Estimated by a model fitted to DFT

Calculations on PrPt₂ (110) [Fd3̄m] grown on TlInSe₂ (110) [I4/mcm] with ML-r²SCAN+rVV10 (remark: this method failed a lab check: work of separation) yield an ideal work of separation of 1.58 J/m^2.